Estimates, from a fitted model

# ML-estimated elastic constant C13 [gigapascals]; ML-estimated rigidity modulus [GPa]
BiSb3 (space group P63/mmc) 25.8, 19
RbYF₄ 30.3, 23
MnPS₅ 15.9, 14
Nd3B10Ni29Si4 130, 90
BaYbGe₄N₇ 84, 80